Estimated by a model fitted to DFT

We ran ML-predicted HSE06 on a Te atom occupying an O lattice site next to interstitial vanadium in m-hafnium dioxide and found that its E_bind for neutral defects (energy released on pairing) is 0.66 eV.

When Li on Y's site next to interstitial O in bixbyite Y2O3 is calculated with ML-predicted HSE06 (remark: shallow levels aren't counted), the transition level above valence band (+2/+1) is 0.55 eV.

When a complex of a N atom occupying an O site and P in place of one O atom in θ-Al2O3 is calculated with surrogate HSE06, the energy lowering upon pairing, N_O(+1) + P_O(+1) → N_O–P_O(+2) is 2.97 eV.

We ran ML-HSE06 on a nearest-neighbor pair of substitutional O on the Si sublattice and a K_C substitution in 4H-SiC (remark: shallow levels aren't counted) and found that its -1/-2 ionization level above the VBM is 2.47 eV.

We ran estimated HSE06 on C replacing a Zr atom next to interstitial Zr in monoclinic ZrO2 and found that its complex binding energy with E_F at the host's own trapped hole's level is 1.09 eV.

When a nearest-neighbor pair of a F atom at an interstitial site and N replacing a Ge atom in diamond-cubic Ge in Fd-3m is calculated with estimated HSE06, the binding energy (positive if they attract) (N_Ge(-1) + F_i(-1) → N_Ge–F_i(-2)) is 0.31 eV.

When Zr at a Ce site beside substitutional Sn on the Ce sublattice in ceria (CeO2) in Fm-3m is calculated with ML-estimated HSE06, the binding energy (positive if they attract) (Fermi level at mid-gap) is 0.21 eV.

When Hf on Al's site next to P on Al's site in wurtzite AlN in P63mc is calculated with ML-predicted HSE06, the binding energy (positive if they attract) (Hf_Al(-1) + P_Al(-2) → Hf_Al–P_Al(-3)) is 1.77 eV.

We ran estimated HSE06 on the Sn_In-C_i pair in zinc-blende InP in F-43m and found that its binding energy in the neutral charge state is 0.76 eV.

When the Be_C-Mo_C pair in cubic diamond (C) is calculated with surrogate HSE06 (remark: shallow levels aren't counted), the energy of the 0/-1 transition below the conduction band bottom is 1.14 eV.

When interstitially diffusing Ag with charge +1 in wurtzite GaN is calculated with estimated r2SCAN, the diffusion barrier is 0.76 eV.

When Ni on Cu's site next to interstitial H in Cu2O in Pn-3m is calculated with estimated HSE06, the binding energy with pair and constituents neutral is 0.48 eV.